Estimates from a network trained on simulations for known or invented materials.

crystalline MoPd/a-SiO2 gate stack / ML-DFT-r2SCAN (remark: a learned potential made the glass; this method failed a lab check) / Φm,eff: 4.5 eV
Au3Sr/a-ZrO2 gate stack / ML-DFT-r2SCAN (remark: a learned potential made the glass; this method failed a lab check) / Φm,eff: 3.7 eV
largely disordered Mo3Ca/a-ZrO2 gate stack, interfacial oxygen 7 nm⁻² / ML-DFT-r2SCAN (remark: a learned potential made the glass; this method failed a lab check) / Φm,eff: 3.5 eV
largely disordered Be3Mo/a-ZrO2 gate stack / ML-DFT-r2SCAN (remark: a learned potential made the glass; this method failed a lab check) / Φm,eff: 3.8 eV
Ir3Mo on amorphous ZrO2 / ML-DFT-r2SCAN (remark: a learned potential made the glass; this method failed a lab check) / Φm,eff: 4.6 eV
CdW/a-HfO2 gate stack / ML-DFT-r2SCAN (remark: a learned potential made the glass; this method failed a lab check) / Φm,eff: 3.8 eV
Si3Ti/a-Al2O3 gate stack / ML-DFT-r2SCAN (remark: a learned potential made the glass; this method failed a lab check) / Φm,eff: 4.1 eV
Ta3Ru/a-Al2O3 gate stack, interfacial oxygen 7 nm⁻² / ML-DFT-r2SCAN (remark: a learned potential made the glass; this method failed a lab check) / Φm,eff: 4.3 eV
crystalline Ta3WN4/a-HfO2 gate stack / ML-DFT-r2SCAN (remark: a learned potential made the glass; this method failed a lab check) / Φm,eff: 4.7 eV
Tc/a-Al2O3 gate stack / ML-DFT-r2SCAN (remark: a learned potential made the glass; this method failed a lab check) / Φm,eff: 4.2 eV
crystalline Mo3ScN4/a-HfO2 gate stack, interfacial oxygen 4.5 nm⁻² / ML-DFT-r2SCAN (remark: a learned potential made the glass; this method failed a lab check) / Φm,eff: 5.0 eV
Co3Pt on amorphous SiO2 / ML-DFT-r2SCAN (remark: a learned potential made the glass; this method failed a lab check) / Φm,eff: 4.5 eV
Ti3Ga/a-HfO2 gate stack / ML-DFT-r2SCAN (remark: a learned potential made the glass; this method failed a lab check) / Φm,eff: 3.6 eV
Fe3Al/a-ZrO2 gate stack / ML-DFT-r2SCAN (remark: a learned potential made the glass; this method failed a lab check) / Φm,eff: 4.0 eV
crystalline RuTi/a-ZrO2 gate stack / ML-DFT-r2SCAN (remark: a learned potential made the glass; this method failed a lab check) / Φm,eff: 3.8 eV
FeZr/a-HfO2 gate stack, interfacial oxygen 7 nm⁻² / ML-DFT-r2SCAN (remark: a learned potential made the glass; this method failed a lab check) / Φm,eff: 3.7 eV
largely disordered NiV/a-ZrO2 gate stack, interfacial oxygen 7 nm⁻² / ML-DFT-r2SCAN (remark: a learned potential made the glass; this method failed a lab check) / Φm,eff: 4.2 eV
Ta3Fe/a-Al2O3 gate stack / ML-DFT-r2SCAN (remark: a learned potential made the glass; this method failed a lab check) / Φm,eff: 3.9 eV
crystalline Pt3Hf/a-HfO2 gate stack / ML-DFT-r2SCAN (remark: a learned potential made the glass; this method failed a lab check) / Φm,eff: 4.5 eV
crystalline CuRh on amorphous HfO2 / ML-DFT-r2SCAN (remark: a learned potential made the glass; this method failed a lab check) / Φm,eff: 4.8 eV
crystalline WZrN2 on amorphous HfO2 with 7 O/nm² between them / ML-DFT-r2SCAN (remark: a learned potential made the glass; this method failed a lab check) / Φm,eff: 4.6 eV
crystalline WYN2/a-HfO2 gate stack, interfacial oxygen 4.5 nm⁻² / ML-DFT-r2SCAN (remark: a learned potential made the glass; this method failed a lab check) / Φm,eff: 3.8 eV
crystalline TlTiN2 on amorphous ZrO2 / ML-DFT-r2SCAN (remark: a learned potential made the glass; this method failed a lab check) / Φm,eff: 4.1 eV
MgNb on amorphous HfO2 / ML-DFT-r2SCAN (remark: a learned potential made the glass; this method failed a lab check) / Φm,eff: 3.3 eV